ML estimates for materials that may not exist:

Within ML-r2SCAN, Zn2Ti3O8 (R-3m) is found to have an estimated bandgap energy of 2.6 eV.